Machine-learning estimates, not calculations

[surrogate r2SCAN] β-Ga2O3, W diffusing interstitially, 4+ charge state: migration barrier = 1.37 eV
[surrogate HSE06] 4H-SiC, defect pair of a S-on-Si substitution and a Pt-on-C substitution: complex binding energy for Pt_{C}^× + S_{Si}^• → (Pt_{C}–S_{Si})^• (energy released on pairing) = 2.21 eV